crystal; space group; theory; remark; result
AgLa3Si2; I4/m, no. 87; ML-r2SCAN meta-GGA; -; formation energy per atom -0.59 eV atom⁻¹
Sr(111) on TiO2-ended BaTiO3(001) (cubic perovskite structure); -; ML-r²SCAN+rVV10; this method failed a lab check; work of separation W_sep 2.21 J/m²
amorphous Si-Al-O-N (cation ratio Si:Al = 95:5, N/(N+O) = 0.17); -; an ML model of a learned potential; -; volumetric mass density 2.40 g/cm³
Ba2CeO4; Pbam, no. 55; ML-r2SCAN meta-GGA; -; average lattice thermal conductivity κL at 300 K without isotope scattering (Boltzmann transport equation, r2SCAN) 4.4 W/(m K)
CIr4(121) surface; I4/m, no. 87; ML-r2SCAN meta-GGA; -; WF 5.50 eV
Cu2Sb3Si6SnZr4(105) surface; I4/mmm, no. 139; ML-r2SCAN meta-GGA; -; E_ads of OH (r2SCAN) -1.54 eV
1L-PtTe2 supported on Ru(0001); -; ML-r²SCAN+rVV10 with HSE06 band edges; this method failed a lab check; n-type SBH 1.03 eV
GaGePd2Ru8Rh8; P4/nmm; ML-r2SCAN meta-GGA; -; elastic shear modulus 138 GPa